Machine-learning estimates, not calculations

NdGa2(10-12) [P6/mmm] on RuAl(100) [Pm-3m]
functional: estimated r2SCAN+rVV10
work per unit area to separate the interface into two free surfaces: 4.68 J/m^2

film of Ir(001) on Mo2N(101)
functional: estimated r2SCAN+rVV10
remark: this method has passed no lab check, and failed one on pairs that react
reversible work per unit area to separate the interface into two free surfaces: 4.6 J/m^2

CaAg(010) [Cmcm] on HoTl(100) [Pm-3m]
functional: estimated r2SCAN+rVV10
work per unit area to separate the interface into two free surfaces: 1.63 J/m^2

KMgH3(110) [Pm-3m] on BaSiF6(11-20) [R-3m]
functional: estimated r2SCAN+rVV10
work per unit area to separate the interface into two free surfaces: 0.41 J/m^2

I4/m Ta4N5(100) on P63/mmc AuSn(10-11)
functional: estimated r2SCAN+rVV10
work per unit area to separate the interface into two free surfaces: 1.98 J/m^2

Pa(110) [I4/mmm] on YGa2(0001) [P6/mmm]
functional: estimated r2SCAN+rVV10
work per unit area to separate the interface into two free surfaces: 2.9 J/m^2

TaSi2(0001) [P6_422] on AuSn(10-11) [P6_3/mmc]
functional: estimated r2SCAN+rVV10
work per unit area to separate the interface into two free surfaces: 2.21 J/m^2

Ba2ZnBi2(010) [Ibam] on ScN(100) [Fm-3m]
functional: estimated r2SCAN+rVV10
work per unit area to separate the interface into two free surfaces: 0.58 J/m^2

Rb2P3(001) [Fmmm] on Li2ZrF6(10-10) [P-31m]
functional: estimated r2SCAN+rVV10
work per unit area to separate the interface into two free surfaces: 0.24 J/m^2

CaSnO3(100) [Pnma] on GaN(110) [F-43m]
functional: estimated r2SCAN+rVV10
work per unit area to separate the interface into two free surfaces: 1.96 J/m^2

NbIr3(111) [Pm-3m] on Ti2GaN(0001) [P6_3/mmc]
functional: estimated r2SCAN+rVV10
work per unit area to separate the interface into two free surfaces: 5.83 J/m^2

P21/c Ba3P14(010) on P4/mmm K2PdCl4(111)
functional: estimated r2SCAN+rVV10
work per unit area to separate the interface into two free surfaces: 0.42 J/m^2

TaSe3(10-2) [P2_1/m] on Nb6C5(110) [C2/m]
functional: estimated r2SCAN+rVV10
work per unit area to separate the interface into two free surfaces: 2 J/m^2

WSi2(101) [I4/mmm] on Cs2O(0001) [R-3m]
functional: estimated r2SCAN+rVV10
remark: this method failed a lab check: work of separation
work per unit area to separate the interface into two free surfaces: 0.73 J/m^2

TiGa3(112) [I4/mmm] on Nb(110) [Im-3m]
functional: estimated r2SCAN+rVV10
work per unit area to separate the interface into two free surfaces: 3.69 J/m^2

Fm-3m ThN(100) on Pnma Sn2S3(001)
functional: estimated r2SCAN+rVV10
remark: this method failed a lab check: work of separation
work per unit area to separate the interface into two free surfaces: 2.55 J/m^2

TiRu(110) [Pm-3m] on CuAlS2(101) [I-42d]
functional: estimated r2SCAN+rVV10
remark: this method failed a lab check: work of separation
work per unit area to separate the interface into two free surfaces: 2.16 J/m^2

Cmcm TiSi2(010) on Fd-3m LuIr2(110)
functional: estimated r2SCAN+rVV10
work per unit area to separate the interface into two free surfaces: 4.87 J/m^2

FeCo(110) [Pm-3m] on CdS(110) [F-43m]
functional: estimated r2SCAN+rVV10
remark: this method failed a lab check: work of separation
work per unit area to separate the interface into two free surfaces: 1.89 J/m^2

Pt(110) [Fm-3m] on Sr2TiO4(001) [I4/mmm]
functional: estimated r2SCAN+rVV10
remark: this method failed a lab check: work of separation
work per unit area to separate the interface into two free surfaces: 1.46 J/m^2

V3Ge(100) [Pm-3n] on Ti5Si4(101) [P4_12_12]
functional: estimated r2SCAN+rVV10
work per unit area to separate the interface into two free surfaces: 3.92 J/m^2

film of Be(0001) on KCl(110)
functional: estimated r2SCAN+rVV10
remark: this method failed a lab check: a work of adhesion's change between two substrates
reversible work per unit area to separate the interface into two free surfaces: 0.37 J/m^2

In(001) [I4/mmm] on LiC(101) [Immm]
functional: estimated r2SCAN+rVV10
remark: this method failed a lab check: work of separation
work per unit area to separate the interface into two free surfaces: 0.4 J/m^2

Nb4O5(100) [P4_2/nmc] on YP(100) [Fm-3m]
functional: estimated r2SCAN+rVV10
work per unit area to separate the interface into two free surfaces: 2.05 J/m^2